MgCd2Te2S (Cmc21) (at 300 K) was studied in ML-r2SCAN+rVV10, where its lattice thermal conductivity κ_pure of isotopically pure material equals 3.13 W m-1 K-1. Au2 Ge4 Pd1 (P2/m) was studied in ML-DFT-r2SCAN, where its predicted band gap equals 0.00 eV.